Surrogate-model predictions

compound  symmetry  system  functional  result
4H-SiC  P63mc  nearest-neighbour configuration of a single Si vacancy and one Hf atom in place of a host Si atom  estimated HSE06  energy released by the reaction Hf_Si(0) + v_Si(-2) → Hf_Si–v_Si(-2) 0.68 eV
wurtzite GaN  -  N monovacancy next to an extra Ga atom between lattice sites  surrogate HSE06  complex binding energy with E_F at the conduction band's bottom 3.41 eV
theta-Al2O3  -  nearest-neighbor pair of Sn at an Al site and Ag replacing an Al atom  ML-HSE06  charge-conserving binding energy for Ag_Al(-1) + Sn_Al(+1) → Ag_Al–Sn_Al(0) 0.61 eV
polar orthorhombic HfO2  -  As on Hf's site next to I on O's site  estimated HSE06  pair binding energy at total charge +4 0.53 eV
α-quartz SiO2  -  Hf_Si substitution paired with an oxygen atom occupying a silicon site  ML-HSE06  neutral binding energy 1.16 eV
Hf0.5Zr0.5O2 in hafnia's polar orthorhombic form, with Hf and Zr in alternate (001) planes  -  Te_O-Te_O complex  surrogate HSE06  binding energy associated with Te_O(+4) + Te_O(+4) → Te_O–Te_O(+8) -0.67 eV
diamond cubic Si  -  H substituting for Si paired with a single Se atom replacing Si at nearest-neighbour distance  surrogate HSE06  Fermi-level-dependent binding energy at mid-gap 1.33 eV
β-Ga2O3  -  one In atom in place of a host Ga atom in the first coordination shell of C substituting for Ga  ML-predicted HSE06  energy released by the reaction C_Ga(+2) + In_Ga(0) → C_Ga–In_Ga(+2) 0.21 eV
monoclinic ZrO2  -  V_O-N_i pair  ML-HSE06  binding energy of the +3 complex 0.57 eV
bixbyite In2O3  -  complex of substitutional indium on the oxygen sublattice and a missing oxygen atom  estimated HSE06  binding energy associated with In_O(+1) + v_O(+2) → In_O–v_O(+3) 0.33 eV
wurtzite AlN  -  one Cr atom in an interstitial position directly beside the Be-on-Al substitution  ML-HSE06  stabilization energy of the pair in Be_Al(-1) + Cr_i(+1) → Be_Al–Cr_i(0) 1.34 eV